Properties predicted by machine learning for real and hypothetical materials (not first-principles results).

Calculations on VCuGa (space group I4mm) with ML-DFT-r2SCAN yield a sunlight absorbed by an opaque piece of 46.2 %.
Calculations on Sr3InN3 (space group P63/m) (at 300 K) with ML-DFT-r2SCAN yield a frequency below which heat is carried (90%) of 120 cm-1.
With ML-DFT-r2SCAN, we obtain for monoclinic Ag4Cl4H6N4S4 (space group P21/c) a r2SCAN gap without the coupling of 2.00 eV.
Calculations on orthorhombic Co10Ir5MnNiPt (space group Amm2) with ML-DFT-r2SCAN yield a transverse sound speed of 2.69 km/s.
Calculations on triclinic Cu2MnZn8 (space group P-1) with ML-DFT-r2SCAN yield a density of 7.88 g/cm³.
Calculations on the (110) face of tetragonal BiCuGeS4 (space group I-4) (from the bulk band edges) with ML-DFT-HSE06 yield an electron affinity of 4.01 eV.
Calculations on monoclinic AlAu2Zn (space group Cm) with ML-DFT-r2SCAN yield a least unscreened plasma energy over polarisations of 6.47 eV.
Calculations on Cd4Hf4O11 (space group Pm) (at 300 K) with ML-DFT-r2SCAN yield a median lifetime (heat carriers) of 5.0 ps.